crystal  symmetry  method  result
TiPt2O6  C2/m, monoclinic  ML-r²SCAN + spin-orbit coupling  conduction-band spin splitting Δc 0 meV
CaCu6Au6  Immm  ML-r2SCAN  resistivity scaling figure of merit ρλ for the best axis 12 ×10⁻¹⁶ Ω m²
CoIn2Sr2O6  Pc, monoclinic  ML-r2SCAN  RI 2.1
Ag5MoZr4  P4/mmm, tetragonal  ML-r2SCAN  fractional change in magnetic moment per fractional change in volume 2.6
Al7In24CuP48  P1, triclinic  ML-r²SCAN+rVV10  highest magnetic moment on any atom 0.27 μB
MoGaPd  Fdd2  ML-r2SCAN  cell volume per atom 15 A^3/atom
SnC  P3m1  ML-r2SCAN  αh 0.13
TaFeSi4  P4/mmm  ML-r2SCAN  bandwidth of hyperbolic dispersion 0.00 eV